* orthorhombic Al2ZnO4 [Cmcm, no. 63], antisite Zn on the Al sublattice: ML-DD-RSH-CAM (remark: further charges may be stable) donor level (0/+1) above E_v 0.8 eV
* cubic IrSbTe [P2_13, no. 198], F substituting for Te: ML-r2SCAN with HSE06 band edges (remark: further charges may be stable) donor level (0/+1) above E_v 1.1 eV
* Rb5ZnTcH14 [Pmna], interstitial Zn: ML-HSE06 (remark: further charges may be stable) donor level (0/+1) above E_v 2.4 eV
* MgZn4S5 [P3m1], Al on Mg's site: ML-HSE06 (remark: further charges may be stable) donor level (0/+1) above E_v 3.4 eV